Surrogate-model predictions

cubic C(110) grown on SiO₂(110) (I4̄2d) was studied in ML-estimated r2SCAN+rVV10, where its work of separation equals 2.2 J/m². Within ML-estimated r2SCAN+rVV10, α-Ga(111) grown on tetragonal PdHg(110) is found to have a work of separation of 2 J/m². Within ML-estimated r2SCAN+rVV10, cubic LaTe(100) grown on fcc Ag(100) is found to have a work of separation of 1.2 J/m². cubic MgAg(100) grown on cubic LuS(100) was studied in ML-estimated r2SCAN+rVV10, where its work of separation equals 1.3 J/m². Within ML-estimated r2SCAN+rVV10, orthorhombic Ta₅B₆(010) grown on hexagonal Hf(101̄1) is found to have a work of separation of 5.4 J/m². cubic RhSi(110) grown on cubic CsPbF₃(100) was studied in ML-estimated r2SCAN+rVV10 (remark: this method failed a lab check: work of separation), where its work of separation equals 0.7 J/m². Fm-3m Ag(111) on Pm-3m PaIr3(100) was studied in ML-estimated r2SCAN+rVV10, where its work of separation equals 2.8 J/m². Within ML-estimated r2SCAN+rVV10, Pm-3m HoTl(110) on R-3m KNdS2(10-14) (remark: this method failed a lab check: work of separation) is found to have a work of separation of 0.9 J/m².